# Neural-network predictions for possibly hypothetical materials

compound  method  remark  predicted E_g including tail states [eV]
lanthanum silicon titanium oxide glass (Si/(La+Si+Ti) = 0.27, Ti/(La+Si+Ti) = 0.09)  ML-DFT-HSE06  a learned potential made the glass  5.08
aluminum magnesium oxide glass (Al0.77Mg0.23O1.385)  ML-DFT-r2SCAN  a learned potential made the glass  3.89